Task: estimate the ML model of a dielectric-dependent hybrid with spin–orbit coupling result for a PbTiO3/KTaxNb1−xO3 (x = 0.75) heterostructure grown on LaGaO3(001) (remark: this method failed a lab check).
Answer: conduction-band offset (KTa0.75Nb0.25O3 minus PbTiO3) -0.1 eV

Task: estimate the ML-r2SCAN+rVV10 with HSE06 band edges result for Fm-3m Pd(110) on top of Pnma Zr3N4(101) (remark: this method failed a lab check).
Answer: electron barrier height 0.8 eV

Task: estimate the ML-r²SCAN result for the RbGa6Ge (01-12) surface in R-3m.
Answer: surface energy per unit area 0.7 J m⁻²

Task: estimate the ML-r2SCAN+rVV10 result for PtHPO4·H2O in P-1.
Answer: effective mass of holes 4 mₑ

Q: What does ML-r²SCAN give for GaCr2Cu4 in P4/mmm?
A: The predicted band-gap energy is 0.0 eV.

Q: What does ML-r²SCAN give for AgGaGeO4 in I-4?
A: The isotropic average of the lattice thermal conductivity tensor at 300 K without isotopic disorder (phonon Boltzmann equation, r2SCAN meta-GGA) is 2.5 W/m-K.

Task: estimate the ML-r2SCAN+U result for Al2CuO4 in I4/mmm.
Answer: modulus of rigidity (G) 77 GPa

Q: What does ML-r2SCANh give for TiNbSbO6 in Cc?
A: The static dielectric constant κ is 47.

Q: What does ML-r2SCAN with HSE06 band edges give for a MgEr contact on ZnSe(110) (remark: this method failed a lab check; 4f levels left out)?
A: The electron barrier height is 0.3 eV.

Q: What does ML-r2SCAN+rVV10 give for Sr2SnSe4 in P2_1/m?
A: The modulus of rigidity (G) is 15 GPa.

Task: estimate the ML-r²SCAN result for selenium in silver at 450 K.
Answer: free energy of grain boundary segregation -0.3 eV

Task: estimate the ML-DD-RSH-CAM result for V_P in SrBe2ZnPF5 in P-1 (remark: further charges may be stable).
Answer: (+/0) charge transition level above the VBM 3.3 eV